Estimates for ideal, clean interfaces

hexagonal BeO(112̄0)/cuprite Cu₂O(110) stack
functional: ML-r2SCAN+rVV10
interfacial work of separation: 0.9 J m-2

hexagonal Hf(0001)/hexagonal NbAu₂(101̄1) stack
functional: ML-r2SCAN+rVV10
interfacial work of separation: 4.3 J m-2

hexagonal LaCu₂(0001)/cubic RuAl(110) stack
functional: ML-r2SCAN+rVV10
interfacial work of separation: 3.3 J m-2

orthorhombic Ti₉Se₂(010)/D8m V₅Si₃(100) stack
functional: ML-r2SCAN+rVV10
interfacial work of separation: 3.4 J m-2

cubic VN(100)/cubic RbAu(110) stack
functional: ML-r2SCAN+rVV10
remark: this method failed a lab check: work of separation
interfacial work of separation: 0.7 J m-2

Pbam Ru5Si3(010) on Fm-3m NaCl(100)
functional: ML-r2SCAN+rVV10
remark: this method failed a lab check: work of separation
interfacial work of separation: 0.6 J m-2

rhombohedral CuRhO₂(101̄1)/orthorhombic SrN₆(001) stack
functional: ML-r2SCAN+rVV10
interfacial work of separation: 1.1 J m-2

P42/nmc HfO2(001) on Pm-3m KZnF3(100)
functional: ML-r2SCAN+rVV10
interfacial work of separation: 1.3 J m-2

Zn(0001)–olivine-structured BeAl₂O₄(100) interface
functional: ML-r2SCAN+rVV10
remark: this method failed a lab check: a work of adhesion's change between two substrates
interfacial work of separation: 1.1 J m-2

cubic MgAu(100)/orthorhombic BaAg₂(011) stack
functional: ML-r2SCAN+rVV10
interfacial work of separation: 1.6 J m-2

cubic Pd₁₃Te₃(100)/cubic ZrC(100) stack
functional: ML-r2SCAN+rVV10
interfacial work of separation: 3.2 J m-2

cubic PdCu₃(111)/cubic PbTe(111) stack
functional: ML-r2SCAN+rVV10
remark: this method failed a lab check: work of separation
interfacial work of separation: 1.3 J m-2

Fm-3m Ir(111) on Pnma Sr2Ge(010)
functional: ML-r2SCAN+rVV10
remark: this method failed a lab check: work of separation
interfacial work of separation: 3.1 J m-2

cubic CoAl(110)/CdSb-type ZnAs(001) stack
functional: ML-r2SCAN+rVV10
remark: this method failed a lab check: work of separation
interfacial work of separation: 1.9 J m-2

fluorite-type NiSi₂(111)/orthorhombic BaBr₂(101) stack
functional: ML-r2SCAN+rVV10
remark: this method failed a lab check: work of separation
interfacial work of separation: 0.4 J m-2

Ga(010)–N-terminated ε-Fe2N-structured Ta₂N(0001) interface
functional: ML-r2SCAN+rVV10
remark: this method has passed no lab check, and failed one on pairs that react
interfacial work of separation: 1.6 J m-2

rhombohedral InSe(0001)/tetragonal LaOF(101) stack
functional: ML-r2SCAN+rVV10
interfacial work of separation: 0.4 J m-2

antiperovskite Ti₃InN(111)/fcc Au(111) stack
functional: ML-r2SCAN+rVV10
interfacial work of separation: 3.6 J m-2

Pnma Ni2Si(100) on I-43d Sc4C3(100)
functional: ML-r2SCAN+rVV10
remark: this method failed a lab check: work of separation
interfacial work of separation: 3.9 J m-2

P6/mmm ThNi2(0001) on R-3m Sr3P2O8(0001)
functional: ML-r2SCAN+rVV10
remark: this method failed a lab check: work of separation
interfacial work of separation: 0.7 J m-2

Ru(0001)–caesium chloride-structured RuSi(110) interface
functional: ML-r2SCAN+rVV10
remark: this method has passed no lab check, and failed one on pairs that react
interfacial work of separation: 4.8 J m-2

Fdd2 Y3Ge5(001) on P63/mmc TaS2(0001)
functional: ML-r2SCAN+rVV10
interfacial work of separation: 0.8 J m-2

D022 NbGa₃(112)/α-Bi₂Ti₄O₁₁(100) stack
functional: ML-r2SCAN+rVV10
remark: this method failed a lab check: work of separation
interfacial work of separation: 0.5 J m-2

rock-salt InTe(111)/rhombohedral RbSmO₂(101̄4) stack
functional: ML-r2SCAN+rVV10
remark: this method failed a lab check: work of separation
interfacial work of separation: 0.7 J m-2